# A fitted model's guesses for real and hypothetical materials (not first-principles results)

formula	symmetry	method	ε2 at 633 nm
Mg₃Zn₃Si₄Pd₄Au	P6̄2m	ML-r²SCAN	18
La₄Cu₂Rh₅	P2/m	ML-r²SCAN	23
Rh₃ScBe₂	C2/m	ML-r²SCAN	18
La₅Cu₂Ge₅	C2/m	ML-r²SCAN	17
YMn2C2	I4/mmm	ML-r²SCAN	17
Pt₆IrPd	P4/mmm	ML-r²SCAN	26
Li₂Pt₈Cu₅	P2/m	ML-r²SCAN	18
V₈SiGeMo₄	Fddd	ML-r²SCAN	30
Hf₂Mg₃Nb₃AgRh₃	I4̄	ML-r²SCAN	23
Y₄PS₂	Cmcm	ML-r²SCAN+rVV10	9
Ca₂CuPd₂	C2/m	ML-r²SCAN	11
Rh₃Ga₂Be	P4/mmm	ML-r²SCAN	16